Sr7NiO8 in C2/m, #12 by ML-r2SCAN+U → μ_0M_s 0.04 T